Machine-learning estimates, not calculations

film of pyrite CoS₂(100) on monoclinic Bi₂Se₃O₁₀(100) by ML-predicted r2SCAN+rVV10 (remark: this method failed a lab check: work of separation) → W_sep 0.33 J/m^2
film of β-Mo₂N(001) on hexagonal TaB₂(101̄2) by ML-predicted r2SCAN+rVV10 → W_sep 4.73 J/m^2
film of antiperovskite Ti₃InN(110) on tetragonal Mo₅Si₃(110) by ML-predicted r2SCAN+rVV10 → W_sep 4.17 J/m^2
film of orthorhombic Zr₃AlN(001) on fcc Rh(100) by ML-predicted r2SCAN+rVV10 → W_sep 5.13 J/m^2
Fm-3m Ag(100) on P63/mcm Zr5Al3C(10-10) by ML-predicted r2SCAN+rVV10 → W_sep 2.86 J/m^2
film of cubic LiBr(100) on zinc-blende ZnTe(110) by ML-predicted r2SCAN+rVV10 → W_sep 0.16 J/m^2
film of rhombohedral KHoS₂(0001) on hexagonal GaS(0001) by ML-predicted r2SCAN+rVV10 → W_sep 0.19 J/m^2
film of fcc Ni(111) on chalcopyrite AgGaTe₂(110) by ML-predicted r2SCAN+rVV10 (remark: this method failed a lab check: work of separation) → W_sep 1.71 J/m^2
film of hexagonal VP(101̄0) on cubic BP(100) by ML-predicted r2SCAN+rVV10 (remark: this method failed a lab check: work of separation) → W_sep 3.2 J/m^2
film of cubic La(100) on cubic ScSb(100) by ML-predicted r2SCAN+rVV10 → W_sep 1.68 J/m^2
film of fcc Cu(111) on tetragonal MoSi₂(001) by ML-predicted r2SCAN+rVV10 → W_sep 3.42 J/m^2
film of orthorhombic ScAlN₂(010) [wurtzite (10-10)] on rhombohedral NaHF₂(011̄2) by ML-predicted r2SCAN+rVV10 → W_sep 1.46 J/m^2
film of cubic VN(100) on rhombohedral Pt₂Te₃(0001) by ML-predicted r2SCAN+rVV10 → W_sep 0.72 J/m^2
film of cubic ZnGa₂O₄(110) on cubic Ca₃BiN(100) by ML-predicted r2SCAN+rVV10 → W_sep 1.91 J/m^2
I-42d CuGaS2(101) on R-3m NiBr2(0001) by ML-predicted r2SCAN+rVV10 → W_sep 0.25 J/m^2
film of cubic LaB₆(111) on trigonal MgAl₂C₂(0001) by ML-predicted r2SCAN+rVV10 (remark: this method failed a lab check: work of separation) → W_sep 1.15 J/m^2
film of tetragonal FePt(101) on cubic Co₂MnSi(111) by ML-predicted r2SCAN+rVV10 → W_sep 3.91 J/m^2
film of cubic LaSn₃(100) on cubic ScPt(110) by ML-predicted r2SCAN+rVV10 → W_sep 1.94 J/m^2
film of orthorhombic PdSi(111) on half-Heusler HoAuSn(110) by ML-predicted r2SCAN+rVV10 (remark: this method failed a lab check: work of separation) → W_sep 2.31 J/m^2
film of cubic LuNiSb(110) on orthorhombic LaCrO₃(001) by ML-predicted r2SCAN+rVV10 → W_sep 1.79 J/m^2
film of orthorhombic Y₃Ge₄(001) on hexagonal Ta₃AlC₂(0001) by ML-predicted r2SCAN+rVV10 → W_sep 3.56 J/m^2
film of CsCl-type HoHg(110) on stannite Cu₂CdGeTe₄(001) by ML-predicted r2SCAN+rVV10 (remark: this method failed a lab check: work of separation) → W_sep 1.71 J/m^2
I4/mmm NbPd3(112) on I4/mmm TiH2(101) by ML-predicted r2SCAN+rVV10 → W_sep 2.85 J/m^2
Fd-3m LuRh2(110) on Pnma TiSi(110) by ML-predicted r2SCAN+rVV10 → W_sep 4.55 J/m^2
Au(111)/HfO₂(001) (baddeleyite type) interface by ML-predicted r2SCAN+rVV10 (remark: this method failed a lab check: a work of adhesion's change between two substrates) → W_sep 0.83 J/m^2
C2/m TiO(20-1) on P-3m1 Sc2C(0001) by ML-predicted r2SCAN+rVV10 → W_sep 1.98 J/m^2
film of cubic KBr(110) on monoclinic ZrSe₃(001) by ML-predicted r2SCAN+rVV10 → W_sep 0.24 J/m^2
film of tetragonal Zr₂Si(001) on PbFCl-type LaSF(001) by ML-predicted r2SCAN+rVV10 (remark: this method failed a lab check: work of separation) → W_sep 2.24 J/m^2
film of cubic LaB₆(111) on cubic DyH₂(111) by ML-predicted r2SCAN+rVV10 → W_sep 1.59 J/m^2
film of TiSi₂(001) (Fddd) on hexagonal Sr(0001) by ML-predicted r2SCAN+rVV10 → W_sep 1.7 J/m^2
P-3m1 Ag2F(10-10) on P6/mmm ZrB2(11-20) by ML-predicted r2SCAN+rVV10 → W_sep 3.15 J/m^2
film of hexagonal Ru(101̄0) on rhombohedral Sb(0001) by ML-predicted r2SCAN+rVV10 → W_sep 2.86 J/m^2